Ir(001) coating on ZnO(11−20) (wurtzite type)
functional: ML-r2SCAN+rVV10 with HSE06 band edges
n-SBH: 0.37 eV

Al$_3$Sc(111) coating on ZrO$_2$(−111) (baddeleyite structure)
functional: ML-r2SCAN+rVV10 with HSE06 band edges
n-SBH: 1.15 eV

Pt(001) coating on Li$_3$PO$_4$(110) (lithiophosphate type)
functional: ML-r2SCAN+rVV10 with HSE06 band edges
n-SBH: 5.22 eV

CuAu(101) coating on Al-terminated LiAlO$_2$(101) (γ-LiAlO2 type)
functional: ML-r2SCAN+rVV10 with HSE06 band edges
n-SBH: 3.50 eV

NiAl(110) coating on Li$_3$PO$_4$(010) (lithiophosphate type)
functional: ML-r2SCAN+rVV10 with HSE06 band edges
n-SBH: 4.18 eV

Hf(0001) coating on LiYF$_4$(112) (scheelite type)
functional: ML-r2SCAN+rVV10 with HSE06 band edges
n-SBH: 3.26 eV

Ru(0001) coating on CdF$_2$(111) (fluorite type)
functional: ML-r2SCAN+rVV10 with HSE06 band edges
n-SBH: 0.63 eV

Al(111) coating on K-terminated KMgF$_3$(001) (cubic perovskite type)
functional: ML-r2SCAN+rVV10 with HSE06 band edges
n-SBH: 3.66 eV

Cd(0001) on Li2O(111) (antifluorite structure)
functional: ML-r2SCAN+rVV10 with HSE06 band edges
n-SBH: 4.73 eV

Au(001) on Nb2O5(100) (B-type pentoxide structure)
functional: ML-r2SCAN+rVV10 with HSE06 band edges
n-SBH: 0.42 eV

Ir(111) coating on LaGaO$_3$(100) (orthorhombic perovskite type)
functional: ML-r2SCAN+rVV10 with HSE06 band edges
n-SBH: 2.50 eV

CuPd(110) on NaTaO3(001) (orthorhombic perovskite structure)
functional: ML-r2SCAN+rVV10 with HSE06 band edges
n-SBH: 0.56 eV